ML estimates (not calculations)

When K2B2Se3O10 in No. 62 is calculated with ML-r²SCAN, the electron density-of-states effective mass is 4.6 m_0.
When YTlI4 in No. 9 is calculated with ML-r2SCAN+rVV10, the electron density-of-states effective mass is 2.06 m_0.
We ran ML-r2SCAN+rVV10 on PaCuTlSe3 in No. 63 and found that its electron density-of-states effective mass is 8.1 m_0.
We ran ML-r2SCAN+rVV10 on GeSe3 in No. 113 and found that its electron density-of-states effective mass is 0.69 m_0.
We ran ML-r2SCAN+rVV10 on C26H28CoF2P4O10 in No. 2 and found that its electron density-of-states effective mass is 9.3 m_0.
When ZrHf2Rb6Cs3O3F15 in No. 156 is calculated with ML-r²SCAN, the electron density-of-states effective mass is 0.59 m_0.
When Mn2BaO4 in No. 60 is calculated with ML-r2SCAN+U, the electron density-of-states effective mass is 5.0 m_0.
When BaPbS2O8 in No. 2 is calculated with ML-r²SCAN, the electron density-of-states effective mass is 2.47 m_0.